Compound & Symmetry & Theory & Effective mass of electrons along the crystallographic c axis [m₀] \\
\hline
Al$_2$Hg$_2$GeSe$_6$ & Fdd2 & ML-DFT (r2SCAN) & 0.29 \\
silver protactinium niobium telluride (Ag$_6$PaNbTe$_8$) & P-4m2 & ML-r2SCAN+rVV10 & 5.0 \\
Zn$_2$Mg$_2$PBr$_5$ & P2$_1$/m & ML-DFT (r2SCAN) & 0.33 \\
Si$_3$Cl$_7$ & Cmce & ML-r2SCAN+rVV10 & 3.5 \\
potassium yttrium sulfide (KYS$_4$) & P4/nbm & ML-r2SCAN+rVV10 & 4.7 \\
SrSiTeO$_6$ & P-31c & ML-DFT (r2SCAN) & 0.91 \\
Cu$_2$VO$_8$P$_2$ & P2$_1$/c & ML-r2SCAN+U & 6.3 \\
ZnSiF$_6$ & P3m1 & ML-DFT (r2SCAN) & 0.58 \\
CdRe2O8 & P-3m1 & ML-r2SCAN+U+rVV10 & 6.8 \\
LiNdTh2N4 & Cmcm & ML-DFT (r2SCAN) & 0.94 \\
potassium iron molybdenum sulfide (K$_2$FeMoS$_4$) & Fddd & ML-r2SCAN+rVV10 & 6.0 \\
BaRb$_2$Br$_3$F & Amm2 & ML-r2SCAN+rVV10 & 0.45 \\